Short answer: ML-estimated melting temperature of Mo2O is 2000 K.
Short answer: ML-estimated melting temperature of GaBiS3 is 980 K.
Short answer: ML-estimated melting temperature of Rh0.0594Cr1.9206Se3 is 1400 K.